{"compound": "LiGdOTe", "space_group": "P4/nmm", "method": "ML-r2SCAN+rVV10", "net magnetic moment μ [μB/atom]": 0.000}